Estimates, from a fitted model

ML-estimated mean atomic volume (CsSmMnS₃ (cesium samarium manganese sulfide)): 28.2 Å³

Subject: Cs₃Bi₁.₉Sb₀.₁Br₉ ML-estimated volume per atom
Hi, the value is 39.2 Å³ per atom.

// CuC5HO4: ML-estimated volume per atom is 12.55 Å³/atom

The room-temperature ML-estimated atomic volume of intermetallic TbGaCo comes to 18.11 Å³.